Machine-learning estimates for possibly hypothetical materials (not first-principles results)

ML-r²SCAN run on YCoSiB in No. 129 finished: unscreened free-carrier plasma energy ħω_p = 3.89 eV
ML-r²SCAN run on Ba₇Al₄Ag₄Sn₁₁Bi₂ in No. 160 finished: unscreened free-carrier plasma energy ħω_p = 1.98 eV